Surrogate-model predictions for possibly hypothetical materials (not first-principles results):

a-SnO₂–Ga₂O₃–Al₂O₃ (76.5 mol% SnO₂, 15.4 mol% Ga₂O₃, 8 mol% Al₂O₃) | ML-r2SCAN with HSE06's shift (remark: a learned potential made the glass; this method failed a lab check) | predicted Tauc gap 2.56 eV
amorphous Sb84Y16 oxide | ML-DFT (r2SCAN) (remark: a learned potential made the glass) | formation energy -2.02 eV/atom
Cmce Ba5Sb4(001) on Pn-3m SiC2N4(100) | ML-r2SCAN+rVV10 with HSE06 band edges | valence offset (film less substrate) 3.14 eV
monoclinic BaB₆S₄P₄ (space group No. 15), temperature: 300 | ML-DFT (r2SCAN) | mean lattice thermal conductivity with one isotope of each element at 300 K by the Boltzmann equation in r2SCAN 6.5 W/(m K)
rhombohedral FeLa(BS₃)₂ (space group No. 155) | ML-r2SCAN+U | predicted band gap 0.94 eV
a-TeO₂–TiO₂–Ga₂O₃–PbO (49.4 mol% TeO₂, 29.2 mol% TiO₂, 12.4 mol% Ga₂O₃, 9 mol% PbO) | ML-r2SCAN with HSE06's shift (remark: a learned potential made the glass; this method failed a lab check) | predicted Tauc gap 3.74 eV
monoclinic potassium scandium molybdate (space group No. 12) | ML-hybrid DFT (HSE06) | formation energy -2.40 eV/atom
Li3Ni2TiO6 (space group C2) | ML-r2SCAN+U+rVV10 | predicted band gap 0.73 eV
Ge(100)–Mo₃S₄ interface | ML-DFT (r2SCAN) | interface energy 0.73 J/m²
cubic Na₆ZnBr₆Cl₂ (space group No. 225) | ML-r2SCAN+rVV10 | mean electron effective mass 0.42 m_e
Si₀.₇P₀.₃O₂.₁₅ on WSe₂ monolayer | ML-r2SCAN with hybrid band edges (remark: a learned potential made the glass; this method failed a lab check) | electron barrier 2.14 eV
interface between crystalline CrNb and ZrO₂, with 4.5 interfacial O atoms per nm² | ML-DFT (r2SCAN) (remark: a learned potential made the glass) | unrelaxed work of separation 3.22 J/m²
GaP(100)–NbN interface | ML-DFT (r2SCAN) | interface energy 0.68 J/m²
4H-CdBr₂(0001) [4H polytype] deposited on cubic SnTe(110), fit 2 | ML-r2SCAN+rVV10 with HSE06 band edges | valence offset (film less substrate) -3.63 eV
orthorhombic Li₂AgNbTe₄ (space group No. 70) | ML-r2SCAN+rVV10 (remark: without LO-TO splitting) | highest zone-center phonon frequency 329 cm-1
Sn(100) bonded to MgCO₃(10−14) | ML-r2SCAN+rVV10 with HSE06 band edges | electron barrier 2.70 eV
monoclinic rubidium dihydrogen phosphite (space group No. 14), N_{O} | ML-r2SCAN with HSE06 band edges (remark: further charges may be stable) | transition level above valence band (0/-1) 3.26 eV
Y2ScAg (space group Imm2) | ML-DFT (r2SCAN) | formation energy -0.11 eV/atom
monoclinic C₁₀H₁₀Br₂As₆O₂Y (space group No. 11) | ML-r2SCAN+rVV10 | mean electron effective mass 2.39 m_e
clinoferrosilite (ferrous metasilicate), (021) face, from the bulk band edges | ML-hybrid DFT (HSE06) | ionization energy 5.86 eV
rhombohedral Pd₄AlSi (space group No. 155) | ML-DFT (r2SCAN) (remark: without LO-TO splitting) | highest zone-center phonon frequency 357 cm-1
monoclinic barium orthotitanate (space group No. 14), Al_{Ti}, at the defect's most favorable μ limit | ML-r2SCAN with HSE06 band edges (remark: further charges may be stable) | formation energy with Fermi level in mid gap -0.63 eV
triclinic Zr₁₈V₂O₄₁ (space group No. 2) | ML-r2SCAN+U (remark: without LO-TO splitting) | highest zone-center phonon frequency 836 cm-1
a-ZrO₂–SrO–Y₂O₃ (66.7 mol% ZrO₂, 25.8 mol% SrO, 7.5 mol% Y₂O₃) | ML-r2SCAN+rVV10 (remark: a learned potential made the glass) | formation energy -3.63 eV/atom
orthorhombic HgBaS₂ (space group No. 31), F_{S}, at the defect's most favorable μ limit | ML-r2SCAN+rVV10 with HSE06 band edges (remark: further charges may be stable) | formation energy with Fermi level in mid gap 0.90 eV
tetragonal ScAl(PO₄)₂(100) slab (space group No. 119) | ML-DFT (r2SCAN) | ionization energy 7.95 eV
hexagonal K₄NaAuP₂ (space group No. 194) | ML-DFT (r2SCAN) | shear modulus 10.3 GPa
Cs12Cr4I3ClO16 (space group Pc) | ML-DFT (r2SCAN) | mean electron effective mass 24.9 m_e
rhombohedral Hg₂AgGa (space group No. 160) | ML-r2SCAN+rVV10 | predicted band gap 0.00 eV
In0.1875Al0.1875Ga0.625As/Hg0.6875Mg0.3125S on In0.48Ga0.52As(001) | ML-HSE06 + spin-orbit coupling (remark: this method failed a lab check) | electron barrier from the first layer into the second -0.65 eV
trigonal Ni₂PdTe₆ (space group No. 162) | ML-r2SCAN+rVV10 | bulk modulus 60 GPa
orthorhombic PbIn₂O₅(130) slab (space group No. 63) | ML-r2SCAN+rVV10 | ionization energy 6.53 eV